ML estimates for materials that may not exist

When a K-on-Cs antisite in potassium cesium gallium antimonide (K6Cs3GaSb4) (P6_3/mmc) is calculated with ML-r²SCAN+rVV10 with HSE06 band edges (remark: further charges may be stable), the charge-state transition level (+1/0) referenced to the VBM is 0.1 eV. We ran ML-HSE06 hybrid DFT on N replacing Se in zinc beryllium selenide (ZnBeSe2) (I-42d) (remark: further charges may be stable) and found that its charge-state transition level (+1/0) referenced to the VBM is 0.0 eV. When Co on Zn's site in ZnTe (F-43m) is calculated with ML-HSE06 hybrid DFT (remark: further charges may be stable), the charge-state transition level (+1/0) referenced to the VBM is 0.0 eV. When Sb replacing O in cesium dysprosium oxide (CsDyO2) (R-3m) is calculated with ML-r²SCAN with HSE06 band edges (remark: further charges may be stable; 4f levels left out), the charge-state transition level (+1/0) referenced to the VBM is 2.4 eV. When Ti replacing Al in yttrium aluminum nitride (YAl7N8) (Cm) is calculated with ML-DD-RSH-CAM (remark: further charges may be stable), the charge-state transition level (+1/0) referenced to the VBM is 3.5 eV. When Ge on Hg's site in Ag2HgGeSe4 (I-42m) is calculated with ML-r²SCAN+rVV10 with HSE06 band edges (remark: further charges may be stable), the charge-state transition level (+1/0) referenced to the VBM is 0.3 eV. When a La interstitial in lanthanum iridium oxide (LaIr3O6) (C2/m) is calculated with ML-r²SCAN with HSE06 band edges (remark: further charges may be stable), the charge-state transition level (+1/0) referenced to the VBM is 1.9 eV. When a W-on-Te antisite in TlGaTeWO8 (P2/c) is calculated with ML-r²SCAN+rVV10 with HSE06 band edges (remark: further charges may be stable), the charge-state transition level (+1/0) referenced to the VBM is 1.6 eV. We ran ML-HSE06 hybrid DFT on a N-site vacancy in yttrium nitride (YN5) (P2_1/m) (remark: further charges may be stable) and found that its charge-state transition level (+1/0) referenced to the VBM is 3.0 eV. When an As-site vacancy in RaMgAsF (P4/nmm) is calculated with ML-DD-RSH-CAM (remark: further charges may be stable), the charge-state transition level (+1/0) referenced to the VBM is 2.3 eV. When Fe replacing Sr in Ba3Sr3Sb2As2 (P6_3/mmc) is calculated with ML-HSE06 hybrid DFT (remark: further charges may be stable), the charge-state transition level (+1/0) referenced to the VBM is 0.2 eV. When Co replacing Cu in CuBSe2 (I-42d) is calculated with ML-HSE06 hybrid DFT (remark: further charges may be stable), the charge-state transition level (+1/0) referenced to the VBM is 0.8 eV.